Formula  Functional  Remark  Predicted gap with tail states [eV]
a-La₀.₇₁Te₀.₂₉O₁.₆₅  ML-DFT (r2SCAN)  a learned potential made the glass  3.1